Estimates for ideal, clean interfaces

Compound  Method  Remark  Result
Ru(10-10) (P6_3/mmc)/TlInSe2(100) (I4/mcm)  ML-predicted r2SCAN+rVV10  this method failed a lab check: work of separation  separation work 1.86 J/m²
Pb(111)–W2B(101) interface  ML-predicted r2SCAN+rVV10  this method has passed no lab check, and failed one on pairs that react  ideal work of separation (W_sep) 2.32 J/m²
Bi(0001)–SnO2-terminated BaSnO3(001) interface  ML-predicted r2SCAN+rVV10  this method failed a lab check: a work of adhesion's change between two substrates  ideal work of separation (W_sep) 0.7 J/m²
Au(111) (Fm-3m)/Co2FeSi(111) (Fm-3m)  ML-predicted r2SCAN+rVV10  -  separation work 3.29 J/m²
Cr3C(011) (Pnma)/Cu(100) (Fm-3m)  ML-predicted r2SCAN+rVV10  -  separation work 3.82 J/m²
Ba2Nb5O9(001) (P4/mmm)/Co2MnSn(100) (Fm-3m)  ML-predicted r2SCAN+rVV10  -  separation work 3 J/m²
C2/c Ta6S(100) on Fm-3m Na2Te(110)  ML-predicted r2SCAN+rVV10  this method failed a lab check: work of separation  separation work 0.97 J/m²
Co2MnSi(111) (Fm-3m)/Mo2C(010) (Pbcn)  ML-predicted r2SCAN+rVV10  -  separation work 4.79 J/m²